Estimates for ideal, clean interfaces

ML-predicted r2SCAN+rVV10 run on cubic antiperovskite K3OI(100)/cubic cesium lead chloride (100) interface finished: work of separation (WoS) = 1.19 J/m^2
ML-predicted r2SCAN+rVV10 run on face-centered cubic rhodium(110)/delafossite PtCoO2(0001) interface finished: work of separation (WoS) = 5.35 J/m^2
ML-predicted r2SCAN+rVV10 run on cubic V3Sn(100)/AlB2-type ThNi2(0001) interface finished: work of separation (WoS) = 4.43 J/m^2
ML-predicted r2SCAN+rVV10 run on Fm-3m NaH(100) on P-3m1 BaMg2Sb2(0001) finished: work of separation (WoS) = 0.55 J/m^2